Neural-network predictions for materials that may not exist.

Q: What does ML-HSE06 + spin-orbit coupling give for the InAs/In0.4375Al0.5625As0.75P0.25 heterojunction on GaAs(001) (remark: this method failed a lab check)?
A: The electron barrier from the first layer into the second is 0.89 eV.

Task: estimate the ML-r2SCAN+rVV10 result for amorphous Si22.7Al6.4B4.6La1.8O64.5 (remark: a learned potential made the glass).
Answer: formation energy -2.99 eV/atom

Q: What does ML-r2SCAN give for Ho3 In2 Pt6 Si6 Sn1 (110) in I-42d, #122?
A: The surface energy is 1.24 J/m².

Task: estimate the ML-r2SCAN and r2SCAN+rVV10 result for S6 Ti1 Zr2 in C2/m, #12.
Answer: electronic permittivity 9.9

Task: estimate the ML-r2SCAN result for In1 Mg1 Pd1 Y1 in Amm2, #38.
Answer: plasma frequency 3.92 eV

Task: estimate the ML-DD-RSH-CAM result for W on Nb's site in ScNbO4 in Cmcm (remark: further charges may be stable).
Answer: transition level above valence band (+1/0) 5.02 eV

Task: estimate the ML-r2SCAN result for the (10-11) surface of BeInF3 in P63/mmc.
Answer: ionization potential 6.05 eV

Task: estimate the ML model of a learned potential result for amorphous Ti71Si25Y4 oxide.
Answer: density 3.73 g/cm³